Within ML-DFT (r2SCAN), a dilute Rh solute in V (Im-3m) is found to have a heat of solution with respect to the pure elemental solute of -1.7 eV.